Surrogate-model predictions

crystal  method  remark  work of separation W_sep [J/m²]
Pa-3 palladium diarsenide (100)/R-3m cuprous chromite (1-102) interface  surrogate r2SCAN+rVV10  this method failed a lab check: work of separation  1.26
Cmcm LaRh(010)/F-43m gallium arsenide (100) interface  surrogate r2SCAN+rVV10  this method failed a lab check: work of separation  2.63
P-6m2 WC(10-10) on I-4 InPS4(100)  surrogate r2SCAN+rVV10  this method failed a lab check: work of separation  1.17
Pnma dinickel germanide (101)/R-3m Bi4Te3(10-14) interface  surrogate r2SCAN+rVV10  this method failed a lab check: work of separation  1.39